Within ML-r²SCAN, Ti2NbMo2 [Immm, no. 71] is found to have a predicted electronic band gap of 0.00 eV.

a-Si0.98Zr0.02O2 was studied in ML-r²SCAN (remark: a learned potential made the glass), where its total dielectric constant (electronic + ionic) equals 3.85.